Crystal, Space group, Method, Remark, Result
amorphous HfAlLaOx (Hf:Al:La = 68:27:5), -, ML-r²SCAN+rVV10, a learned potential made the glass, formation energy per atom -3.6 eV/atom
ZnS0.5625Se0.4375/In0.5625Al0.4375As on InAs(001), -, ML-HSE06 + spin-orbit coupling, this method failed a lab check, VBO (ZnS0.5625Se0.4375 − In0.5625Al0.4375As) -0.5 eV
rhombohedral Li4Mn3Bi3Se12, R-3m, ML-r²SCAN+rVV10, -, bare plasma frequency ωpl 1.6 eV
rhombohedral As (0001) on a cubic Sc3InN (100) substrate, -, ML-r²SCAN+rVV10, this method failed a lab check, work of separation W_sep 1.9 J m-2